These calculated values have been blurred a little, so none is exact.

For Li on Mg's site next to a vacancy of Mg in MgO (Fm-3m) (remark: the host may rearrange around Li_Mg–v_Mg(+1)), the (+1/0) defect level above the top of the valence band expected from approximate r2SCAN is -0.02 eV.
Approximate HSE06 (+3/+2) defect level above the top of the valence band for a complex of O-site N and a missing O atom in alpha-Al₂O₃: about 1.04 eV.
Modelling a complex of Zr-site Y and a missing O atom in ordered Hf₀.₅Zr₀.₅O₂ (Pc, long-range-ordered alloy) with approximate PBE0, one finds that the (−1/−3) defect level above the top of the valence band is about 5.2 eV.
The entry for a complex of Hf-site Sc and Hf-site Si in HfO₂ (Pca2₁) records the approximate r2SCAN acceptor ionization energy (0/−1) as about 0.89 eV.
Note that the approximate HSE06 (+1/−1) defect level above the top of the valence band for a complex of O-site N and O-site S in baddeleyite-type HfO₂ (remark: a level of N_O–S_O may be missing) is 3.09 eV.
Result for a complex of Hf-site Sc and Hf-site Ta in ordered Hf₀.₅Zr₀.₅O₂ (Pc, long-range-ordered alloy), approximate PBE0 level, acceptor ionization energy (0/−1): about 4.99 eV.
Approximate r2SCAN (+2/+1) defect level above the top of the valence band for a complex of C-site Cl and Si-site Mg in 4H-SiC (remark: at or just beyond a band edge in HSE06): -0.1 eV.
Using approximate HSE06, we find that the (0/−2) defect level above the top of the valence band for Hf-site Sn in m-HfO₂ is about 4.60 eV.
Going by approximate PBE0, the (+2/+1) defect level above the top of the valence band for La on Zr's site next to Y on Hf's site in HfZrO4 (Pc, an ordered alloy) (remark: the host may rearrange around La_Zr–Y_Hf(+2); the host may rearrange around La_Zr–Y_Hf(+1)) should be about 0.8 eV.
For the (+4/+2) defect level above the top of the valence band of a complex of O-site Cl and Zr-site Sc in m-ZrO₂ (remark: the host may rearrange around Cl_O–Sc_Zr(+4)), approximate PBE0 yields 0.4 eV.
We consider P on N's site next to interstitial Be in wurtzite GaN (P63mc) (remark: the host may rearrange around P_N–Be_i(0)), for which the approximate r2SCAN (+2/0) defect level above the top of the valence band is 2.3 eV.
Q: What is the approximate HSE06 (+1/0) defect level above the top of the valence band for a complex of Al-site Ca and H at an interstitial site in AlN? A: 0.07 eV.
Using approximate PBE0, we find that the (−1/−3) defect level above the top of the valence band for a complex of Si-site Mg and H at an interstitial site in beta-Si₃N₄ (P6₃/m) is 5.39 eV.
The (−2/−3) defect level above the top of the valence band that approximate PBE0 assigns to a complex of Si-site P and antisite Si on the N sublattice in β-Si₃N₄ (P6₃/m) (remark: P_Si–Si_N(-2) can rearrange into a lower defect; some electrons of P_Si–Si_N(-3) may be the host's own; P_Si–Si_N can rearrange into a lower defect) is 6.05 eV.
Approximate PBE0 (+2/0) defect level above the top of the valence band for a complex of Ca-site Y and Ca-site Y in fluorite CaF₂ (remark: the host may rearrange around Y_Ca–Y_Ca(0)): 8.6 eV.
Q: What is the approximate HSE06 acceptor ionization energy (0/−1) for a complex of In-site Cd and a missing P atom in InP (remark: at or just beyond a band edge in HSE06)? A: about 1.86 eV.
The short answer is that the approximate PBE0 (+2/0) defect level above the top of the valence band for C on O's site next to Mg on Zr's site in monoclinic ZrO2 (P21/c) is 3.68 eV.
